Output of a DFT surrogate for real and hypothetical materials.

With ML-r2SCAN+rVV10, we obtain for R-3m YOF(0001) on Pm-3m PdCu3(111) (remark: this method failed a lab check) a work of separation per unit area of 0.6 J m⁻². With ML-r2SCAN+rVV10, we obtain for the orthorhombic MoP2(010)/tetragonal NbAs(103) interface (remark: this method failed a lab check) a work of separation per unit area of 1.5 J m⁻².